A fitted model's guesses for real and hypothetical materials

crystal	space group	case	theory	remark	result
crystalline Al3Tc on an Al2O3 substrate, interfacial oxygen 4.5 nm⁻²	-	-	ML-r2SCAN	a learned potential made the glass	unrelaxed Wad 2.39 J m-2
tetragonal Al2FePN4(101) surface	I-42m	-	ML-r2SCAN	-	ionization potential (IP) 4.54 eV
LiMn(CH2)4	P21/c	-	ML-r²SCAN+rVV10	-	predicted bandgap energy 2.45 eV
tetragonal MnGe4(121) surface	I4/m	-	ML-r2SCAN	-	CO adsorption energy using the regularized-restored SCAN (r²SCAN) functional -0.78 eV
Nb4VMn5	P4/mmm	-	ML-r2SCAN	-	plasma frequency ωp 4.27 eV
monoclinic YSbSe3	P21/m	interstitial antimony, in the growth environment that most promotes this defect	ML-r²SCAN+rVV10 with HSE06 band edges	further charges may be stable	defect formation energy at mid-gap 1.55 eV
PbZrxHf1−xO3 (x = 0.25)/SrxPb1−xSnO3 (x = 0.5) (substrate: PbHf0.75Ti0.25O3(001))	-	-	an ML model of a dielectric-dependent hybrid with spin–orbit coupling	this method failed a lab check	CBO (second layer relative to the first layer) -0.61 eV
tetragonal B2CS	I-42d	-	ML-r2SCAN	-	r2SCAN high-frequency relative permittivity 7.49
cubic CuPtRuSi	F-43m	-	ML-r2SCAN	-	bulk modulus B 250 GPa
MgCu2-type HfMo2(110)/cubic YPt3(111) interface	-	-	ML-r²SCAN+rVV10	this method failed a lab check	W_sep 4.41 J m-2
tetragonal Ir5Ba2O9(101) surface	P4/mmm	-	ML-r2SCAN	-	E_surf 1.24 J m-2
triclinic V12PdMg5O36	P-1	-	ML-r2SCAN	-	shear modulus G 41.0 GPa